Learned estimates of DFT results (not simulated directly):

Crystal; Symmetry; Case; Theory; Defect formation enthalpy ΔH_f [eV]
MgCr2O4; Ima2; neutral Cr vacancy, Cr-rich; ML-r2SCAN+U; 6.34
Y₅ZnGe₃; No. 193; neutral vacant zinc site, Zn-rich; ML-r2SCAN; 0.67
BaBi₂Se₄; No. 74; neutral vacant barium site, Ba-rich; ML-r2SCAN+rVV10; 6.27
La3Pt4Ge4; Immm; neutral La vacancy, La-rich; ML-r2SCAN; 4.61
SrAu2Si2; P4/nmm; neutral Si vacancy, Si-rich; ML-r2SCAN; 0.46
CaNi₄O₈; No. 166; neutral vacant nickel site, Ni-rich; ML-r2SCAN+U; 4.94
Y₃ScCu₄; No. 123; neutral vacant yttrium site, Y-rich; ML-r2SCAN; 2.09
RaTa3PO7; P-1; neutral P vacancy, P-rich; ML-r2SCAN; 1.95
Ni₃Al; No. 221; neutral vacant nickel site, Ni-rich; ML-r2SCAN; 1.79
PdHf6Te8; R-3; neutral Pd vacancy, Pd-rich; ML-r2SCAN; 1.11
Sc4In3S; Cmmm; neutral S vacancy, S-rich; ML-r2SCAN; 4.74
La₅Al₂N₆; No. 12; neutral vacant lanthanum site, La-rich; ML-r2SCAN; 3.53
Cu₂HgInSe₄; No. 121; neutral vacant mercury site, Hg-rich; ML-r2SCAN; 1.51
Sn₄WSiO₉; No. 82; neutral vacant oxygen site, O-rich; ML-r2SCAN; 4.41
CrCoPt₆; No. 123; neutral vacant chromium site, Cr-rich; ML-r2SCAN; 1.86
Co₃AuC; No. 221; neutral vacant carbon site, C-rich; ML-r2SCAN; 0.19
ordered Zr₀.₅Ti₀.₅N; No. 123; neutral vacant titanium site, Ti-rich; ML-r2SCAN; 2.31
Hf₄FeCu₃; No. 139; neutral vacant iron site, Fe-rich; ML-r2SCAN; 1.66
Sn₃O; No. 133; neutral vacant tin site, Sn-rich; ML-r2SCAN; 0.45
GaVLa2S4; I-4; neutral V vacancy, V-rich; ML-r2SCAN; 0.68
Cu₂CdSiSe₂S₂; No. 5; neutral vacant sulfur site, S-rich; ML-r2SCAN; 2.76
Cs₂PdH₆; No. 225; neutral vacant hydrogen site, H-rich; ML-r2SCAN; 1.04
Li₄CaLaSbTe₂Se; No. 156; neutral vacant selenium site, Se-rich; ML-r2SCAN+rVV10; 5.04
ZrFeIn₅; No. 123; neutral vacant iron site, Fe-rich; ML-r2SCAN; -0.12